Surrogate-model predictions for materials that may not exist:

[ML-HSE06] Ta2OCl8 (space group P2/c): estimated energy gap = 4.17 eV
[ML-GW (G0W0@r²SCAN)] Cs3InO3 (space group P21/c): estimated energy gap = 4.21 eV
[ML-HSE06] Zn2Sn2As3P (space group P222_1): estimated energy gap = 0.93 eV
[ML-HSE06 with spin-orbit coupling] Sr6AsP5 (space group P4_2/mnm): estimated energy gap = 1.16 eV